* hexagonal ordered CaTe0.5Se0.5 in #194: ML-r2SCAN+rVV10 estimated electronic band gap 1.87 eV
* Sr0.5Ca0.5TiO3/LaGaO3 on LSAT(001): an ML model of a dielectric-dependent hybrid with spin–orbit coupling (remark: this method failed a lab check) valence band offset of the first layer with respect to the second layer 0.31 eV
* Sc2Po2O7 in P21/m: ML-r2SCAN+rVV10 estimated electronic band gap 2.87 eV
* TiCoNiCu in Pmmm, neutral Co vacancy, Co-rich: ML-r2SCAN defect formation energy 1.70 eV
* In0.0625Al0.875Ga0.0625N/In0.0625Al0.8125Ga0.125N heterostructure on In0.0625Al0.9375N(0001): ML-HSE06 with spin–orbit coupling (remark: this method failed a lab check) conduction band offset of the second layer with respect to the first layer -0.11 eV
* NaTlGeO4 in Pnma: ML-r2SCAN (remark: without LO-TO splitting) top zone-centre optical mode 795 cm-1
* monoclinic ordered Tm2Al0.25In0.75Ni2 in #8, In_Ni + Ni_In antisite pair, charge: 0: ML-r2SCAN site-exchange energy for two neighboring atoms 1.14 eV
* Y3Si5 contact on AlGaN2(000-1): ML-r2SCAN interface energy 0.26 J/m2
* triclinic CaSb2Se6 in #2: ML-r2SCAN+rVV10 (remark: without LO-TO splitting) top zone-centre optical mode 256 cm-1
* VIr3 contact on GaSb(001): ML-r2SCAN with HSE06 band edges (remark: this method failed a lab check) electron injection barrier 0.47 eV
* In0.25Al0.1875Ga0.5625As/In0.5625Ga0.4375P on GaAs(001): ML-HSE06 with spin–orbit coupling (remark: this method failed a lab check) conduction band offset of the second layer with respect to the first layer 0.13 eV
* trigonal Nb3FeMo50W6 in #157, diffusion of interstitial Nb, path: the easiest: ML-r2SCAN on a learned potential's paths diffusion energy barrier 0.77 eV
* Si3Ge covered by a-Ti0.6Be0.4O1.37N0.15: ML-r2SCAN with hybrid band edges (remark: a learned potential made the glass; this method failed a lab check) electron tunneling barrier 0.43 eV
* In0.75Al0.1875Ga0.0625As0.75Sb0.25/Hg0.4375Mg0.5625Se heterostructure on GaSb(001): ML-HSE06 with spin–orbit coupling (remark: this method failed a lab check) conduction band offset of the second layer with respect to the first layer 0.04 eV
* orthorhombic Zr3GeC in #63, Ge_Zr + Zr_Ge antisite pair, charge: 0: ML-r2SCAN site-exchange energy for two neighboring atoms 5.41 eV
* La2Mg16In in R3m: ML-r2SCAN modulus of rigidity (G) 32.5 GPa